formula; symmetry; theory; remark; result
ZnCo7; #123; ML-DFT-r2SCAN; -; states at Fermi level 0.7 per eV per atom
Ag3InTiO5; #12; ML-DFT-r2SCAN; -; cohesive energy 4.5 eV/atom
PtIrCuGa; #216; ML-DFT-r2SCAN; -; interband ε2 (1.5 eV) 23
Ni7SnBi14O29; #2; ML-r²SCAN shifted to the HSE06 gap; -; predicted onset above band gap 0.26 eV
Ca2SeS; R-3m; ML-DFT-HSE06; -; predicted least direct gap with spin-orbit coupling 3.9 eV
VIr3 deposited on AlGaN2(0001); -; ML-r²SCAN with HSE06 band edges; this method failed a lab check; hole barrier 1.8 eV
Y4Zr8GeAsS5; Pmm2; ML-DFT-r2SCAN; -; mean sound speed 3.6 km/s
Al2Rh2In3; #129; ML-DFT-r2SCAN; probably metallic, and in good metals electrons carry most of the heat; minimum lattice thermal conductivity 0.74 W/(m K)